Learned estimates of DFT results.

hexagonal Hf (0001) on a rhombohedral RbLuO2 (0001) substrate | ML-r²SCAN+rVV10 (remark: this method failed a lab check) | ideal work of separation 0.34 J m-2
cubic K2SnCl6 (110) on a tetragonal Ca2ZnN2 (001) substrate | ML-r²SCAN+rVV10 (remark: this method failed a lab check) | ideal work of separation 0.67 J m-2
β-W (110) on a tetragonal AgInSe2 (110) substrate | ML-r²SCAN+rVV10 (remark: this method failed a lab check) | ideal work of separation 2.69 J m-2
P63/mmc NiSb(10-11) on Im-3m V(100) | ML-r²SCAN+rVV10 (remark: this method failed a lab check) | ideal work of separation 3.96 J m-2